Machine-learning estimates, not calculations

1. WB2(0001) [P6_3/mmc] on AlGaN2(110) [Pmc2_1] [wurtzite (10-10)]: ML-r2SCAN+rVV10 (remark: this method failed a lab check: work of separation) work of separation (WoS) 3.69 J/m²
2. Ti2InN(0001) [P6_3/mmc] on Nb3B4(001) [Immm]: ML-r2SCAN+rVV10 work of separation (WoS) 4.13 J/m²
3. NbFeSb(110) [F-43m] on CaPtO3(110) [Cmcm]: ML-r2SCAN+rVV10 work of separation (WoS) 3.43 J/m²
4. Pd(001) on a LiTaO3(11−20) substrate: ML-r2SCAN+rVV10 (remark: this method failed a lab check: a work of adhesion's change between two substrates) interfacial cleavage energy 1.12 J/m²
5. Nb(110) on a layered boron nitride-structured BN(0001) substrate: ML-r2SCAN+rVV10 (remark: this method failed its lab check) interfacial cleavage energy 0.45 J/m²
6. MoC(10-11) [P-6m2] on Co2AlSi2(01-11) [P-3m1]: ML-r2SCAN+rVV10 work of separation (WoS) 3.66 J/m²
7. Ru(10-10) [P6_3/mmc] on MoP(10-11) [P-6m2]: ML-r2SCAN+rVV10 work of separation (WoS) 5.31 J/m²
8. YCu5(11-21) [P6/mmm] on TmIn3(110) [Pm-3m]: ML-r2SCAN+rVV10 work of separation (WoS) 2.45 J/m²
9. Sc5Ge3(0001) [P6_3/mcm] on Pt(110) [Fm-3m]: ML-r2SCAN+rVV10 work of separation (WoS) 5.67 J/m²
10. Cr(110) [Im-3m] on InAs(100) [F-43m]: ML-r2SCAN+rVV10 (remark: this method failed a lab check: work of separation) work of separation (WoS) 2.27 J/m²
11. Au2O3(100) [Fdd2] on Bi2Te2Se(0001) [R-3m]: ML-r2SCAN+rVV10 work of separation (WoS) 0.94 J/m²
12. Cu(110) [Fm-3m] on W5Si3(110) [I4/mcm]: ML-r2SCAN+rVV10 work of separation (WoS) 4.3 J/m²